# Properties predicted by machine learning for possibly hypothetical materials (not simulated directly)

Q: What does ML-PBEsol+U give for In₂P₂O₇ (Fd3̄m)?
A: The reflectance below the gap is 0.116.

Q: What does ML-r2SCAN meta-GGA give for CrMn₃Ti₃N₂ (P6̄m2)?
A: The absorption of a small sphere in water (700 to 1350 nm) is 4.14 μm²/μm³.

Task: estimate the ML-r2SCAN meta-GGA result for RuLaGeN (P4/nmm).
Answer: elastic constant (C12) 112 GPa

Task: estimate the ML-r2SCAN meta-GGA result for FePd5Al4 (P4/mmm).
Answer: Debye temperature 358 K

Q: What does ML-r2SCAN meta-GGA give for Co₃Sr₃Si₇ (Amm2)?
A: The interband ε2 (1 eV) is 29.8.

Q: What does ML-r2SCAN meta-GGA give for Zn4Fe6O12S (I-43m)?
A: The size of hydrostatic d is 0.02 pC/N.

Task: estimate the ML-r2SCAN with spin–orbit coupling result for Ba₇B₄S₁₃ (C2/c).
Answer: valence spin splitting coefficient α 0.0000 eV Å

Task: estimate the ML-r2SCAN meta-GGA result for InCoLa₂ (P4/mmm).
Answer: spin polarisation of current 27 %

Q: What does ML-r2SCAN, against HSE06's band edges give for interstitial silver (Agᵢ) in TiAl₂O₅ (Cc)?
A: The defect's deepest level, from the nearer band edge is 1.62 eV.

Task: estimate the ML-r2SCAN meta-GGA result for SnAg₆Co₂ScY₈ (Pm3̄m).
Answer: colour CIELAB (L*) 73.3

Q: What does ML-r2SCAN+rVV10 and r2SCAN give for Y₃Ce₂La₃S₁₂ (P3̄m1)?
A: The electron Frohlich coupling is 3.04.

Task: estimate the ML-r2SCAN meta-GGA result for Tm9Co2SiPd2Pt (Cm).
Answer: hydrostatic bulk modulus 77 GPa

Q: What does ML-r2SCAN+U give for Cr₅Pa₅Ca₆Sr₄O₃₀ (P2₁/c)?
A: The distance to the next valence band of its spin is 0.003 eV.

Q: What does ML-r2SCAN meta-GGA give for CaHgO2 (Pna21)?
A: The largest longitudinal g is 241 mV m/N.

Task: estimate the ML-r2SCAN meta-GGA result for InV₄Hf₁₈C₂O₄ (P6̄m2).
Answer: absorption of a small sphere in water (700 to 1350 nm) 4.55 μm²/μm³

Q: What does ML-r2SCAN meta-GGA give for Zn4ZrTi3N8 (P1)?
A: The elastic constant (C13) is 119 GPa.